Calculated results with some random noise added

Formula, Symmetry, Case, Method, Remark, Result
zinc-blende GaAs, F-43m, Be on Ga's site next to Mg on Ga's site, approximate HSE06, -, complex binding energy for total charge -2 -0.14 eV
zinc-blende AlAs, F-43m, Be on Al's site next to a vacancy of Al, approximate HSE06, the host may rearrange around Be_Al–v_Al(0); Be_Al–v_Al can rearrange into a lower defect; v_Al(+1) can rearrange into a lower defect; v_Al can rearrange into a lower defect, pair binding energy (Be_Al(-1) + v_Al(+1) → Be_Al–v_Al(0)) 1.36 eV
monoclinic Ga2O3, -, C_O-H_i complex, approximate HSE06, -, binding energy (positive if they attract) (between neutral defects) 1.73 eV
monoclinic HfO2, P21/c, Si on Hf's site next to Ta on Hf's site, approximate HSE06, -, binding energy evaluated at the host's own trapped hole's level 0.31 eV
silicon, -, complex of a F interstitial and interstitial H, approximate HSE06, -, binding energy for E_F pinned at the conduction band's bottom 0.56 eV
zircon (ZrSiO4), -, vacancy of O next to a vacancy of Zr, approximate HSE06, -, binding energy of the complex formed via v_O(+2) + v_Zr(-2) → v_O–v_Zr(0) 2.82 eV
cubic Y2O3, Ia-3, substitutional F on the O sublattice beside a F atom occupying an O site, approximate HSE06, -, binding energy of the complex formed via F_O(-1) + F_O(0) → F_O–F_O(-1) -0.22 eV
α-Ge, -, interstitial Li atom and Si at a site normally held by Ge on neighbouring sites, approximate HSE06, -, equilibrium binding energy at the conduction band's bottom -0.35 eV
"crystalline InGaZnO4, with Ga and Zn ordered in rows", -, single Al atom replacing Ga in the first coordination shell of one O atom in an interstitial position, approximate HSE06, -, complex binding energy with E_F at mid-gap 0.13 eV
monoclinic ZrO2, P21/c, first-neighbour pair formed by Ca on the Zr sublattice and Mg substituting for Zr, approximate HSE06, the host may rearrange around Ca_Zr–Mg_Zr(-1), binding energy (positive if they attract) (Ca_Zr(-1) + Mg_Zr(0) → Ca_Zr–Mg_Zr(-1)) 0.51 eV
tetragonal rutile SnO2, -, 1NN complex of In substituting for Sn with Al at a site normally held by Sn, approximate HSE06, -, binding energy when E_F lies at mid-gap -0.29 eV
3C-SiC, -, nitrogen atom occupying a carbon site next to a V_C vacancy, approximate HSE06, -, complex binding energy with E_F at the conduction band's bottom 0.04 eV
CuAu-I ordered InGaAs2, P-4m2, "C_As substitutional defect in the first coordination shell of Si on the In sublattice, an ordered alloy", approximate HSE06, C_As–Si_In(0) can rearrange into a lower defect, "binding energy, neutral complex from neutral partners 0.91 eV"
diamond, -, B on C's site next to interstitial C, approximate HSE06, -, charge-neutral pair binding energy 2.85 eV
zinc-blende SiGe, -, "Ga on Si's site next to Ga on Si's site, an ordered alloy", approximate HSE06, -, binding energy with the Fermi level at the valence band's top 0.29 eV
zinc-blende GaP, -, O at a P site next to the P vacancy, approximate HSE06, the host may rearrange around O_P–v_P(0); O_P–v_P can rearrange into a lower defect; v_P can rearrange into a lower defect, binding energy in the neutral charge state 1.55 eV
orthorhombic Si2N2O, -, first-neighbour pair formed by Al at a site normally held by Si and a single O vacancy, approximate HSE06, -, binding energy of the +1 complex 1.41 eV
bixbyite Sc2O3, -, interstitial H next to interstitial H, approximate HSE06, -, binding energy of the complex formed via H_i(-1) + H_i(+1) → H_i–H_i(0) -0.03 eV
hexagonal La2O3, -, "complex of a H_i interstitial and an extra, interstitial O atom", approximate HSE06, -, charge-neutral pair binding energy 2.03 eV
HfZrO4, Pc, "substitutional Y on the Zr site as a nearest neighbour of a single Sc atom replacing Hf, an ordered alloy", approximate HSE06, -, neutral-state association energy 1.39 eV
c-In2O3, -, Mg_In-V_In pair, approximate HSE06, Mg_In–v_In(+2) can rearrange into a lower defect; the host may rearrange around Mg_In–v_In(+2); v_In(+2) can rearrange into a lower defect; the host may rearrange around v_In(+2), binding energy of the complex formed via Mg_In(0) + v_In(+2) → Mg_In–v_In(+2) 0.87 eV
α-GaN, -, interstitial N atom immediately neighbouring a single Sn atom replacing Ga, approximate HSE06, -, binding energy of the pair in charge state +2 -1.1 eV
wurtzite AlN, -, Ca_Al-Y_Al complex, approximate HSE06, -, pair binding energy for a Fermi level at mid-gap 0.16 eV
α-Al2O3, -, Ca on the Al site paired with a H_i interstitial, approximate HSE06, -, binding energy (positive if they attract) (Ca_Al(-1) + H_i(+1) → Ca_Al–H_i(0)) 1.14 eV
B4 ZnO, -, Mg on the Zn sublattice adjacent to one Mg atom in place of a host Zn atom, approximate HSE06, -, charge-conserving binding energy for Mg_Zn(0) + Mg_Zn(0) → Mg_Zn–Mg_Zn(0) 0.32 eV
rhombohedral LaAlO3, -, Ca_La-Hf_Al complex, approximate HSE06, -, charge-conserving binding energy for Ca_La(-1) + Hf_Al(+1) → Ca_La–Hf_Al(0) 0.43 eV
h-BN, P63/mmc, B_N-B_N pair, approximate HSE06, -, binding energy of the -2 complex 1.16 eV
"hafnon, HfSiO4", -, nitrogen on the oxygen site beside a F_O substitution, approximate HSE06, -, binding energy of the complex formed via F_O(+1) + N_O(-1) → F_O–N_O(0) 0.88 eV
rutile GeO2, P42/mnm, Ga_Ge substitution beside arsenic on the germanium site, approximate HSE06, -, binding energy (positive if they attract) (As_Ge(+1) + Ga_Ge(-1) → As_Ge–Ga_Ge(0)) 0.41 eV